# Neural-network predictions (not calculations)

crystal & space group & case & functional & remark & (0/-1) defect level below the bottom of the conduction band [eV] \\
\hline
Zn2TeO4 & Fddd & O-site vacancy (VO) & ML-r2SCAN with HSE06 band edges & further charges may be stable & 0.83 \\
CdZnGe2P4 & I-4 & In on Ge's site & ML-HSE & further charges may be stable & 1.83 \\
ZnBeO2 & I-42d & substitutional F on the O site (FO) & ML-HSE & further charges may be stable & 0.16 \\
Ba2Zr7O16 & R-3 & substitutional Al on the Zr site (AlZr) & ML-HSE & further charges may be stable & 4.24 \\
zinc metaarsenite & P2_1/c & substitutional Ho on the Zn site (HoZn) & ML-HSE & further charges may be stable; 4f levels left out & 1.08 \\
SiC & P63mc & Sb on Si's site & ML-HSE & further charges may be stable & 0.12 \\
Pt5Hf4GeS20 & R3m & Ge-site vacancy (VGe) & ML-HSE & further charges may be stable & 0.58 \\
LaCuOS & P4/nmm & N on O's site & ML-HSE & further charges may be stable & 2.89 \\
GaInAs2 & P-4m2 & As vacancy & ML-HSE & further charges may be stable & 0.01 \\
calcium triphosphide & C2/m & substitutional C on the P site (CP) & ML-HSE & further charges may be stable & 0.50 \\
Ba3AlF9 & Pnma & interstitial Al & ML-HSE & further charges may be stable & 1.58 \\
Be3SeO2 & Cc & substitutional As on the Se site (AsSe) & ML-HSE & further charges may be stable & 3.35 \\